# Values estimated by a neural network (not first-principles results)

[ML-HSE] GeNbO4 (P21/c): predicted Eg = 2.20 eV
[ML-evGW0] BaSr2Ti15O33 (P21/c): predicted Eg = 5.01 eV